Please note that all values here are machine-learned estimates of the indicated method's results, not actual calculations or measurements. Some random noise has been added.

In the ML-r2SCAN+rVV10 description of Hf-terminated aluminium diboride-structured HfB₂(0001) coated with In(101), with 9.2 nitrogen atoms per square nanometre at the boundary (remark: this method has passed no lab check, and failed one on pairs that react), the relaxed interfacial work of separation is about 1.0 J/m².
For Pd(001) on delafossite-structured PdCoO₂(011̄2) with nitrogen at 4.4 atoms per nm² trapped beneath the film (remark: not checked against measurements), we find the ML-DFT-r2SCAN film-substrate work of separation (including relaxation, with the impurity remaining on the surface where it is more stable) to be 1.3 J/m².
What does ML-r2SCAN+rVV10 give for the relaxed work of separation (impurity left on the energetically preferred surface) of Ag(001) on C40-structured TaSi₂(112̄1) with boron at a coverage of 1/2 ML between them (remark: this method has passed no lab check, and failed one on pairs that react)? 2.1 J/m².
Note that the ML-r2SCAN+rVV10 film-substrate work of separation (including relaxation, with the impurity remaining on the surface where it is more stable) for Rh(111) bonded to monoclinic tungsten trioxide-structured WO₃(010) with 8.1e14 boron atoms per square centimetre in between (remark: this method failed a lab check: a work of adhesion's change between two substrates) is 1.5 J/m².
The predicted relaxed work of separation (impurity left on the energetically preferred surface) for an interface holding 2.0 atoms of fluorine per square nanometre between Pt₃Sn(111) and wolframite-structured InTaO₄(010) (remark: this method failed a lab check: a work of adhesion's change between two substrates), using ML-r2SCAN+rVV10, is 1.1 J/m².
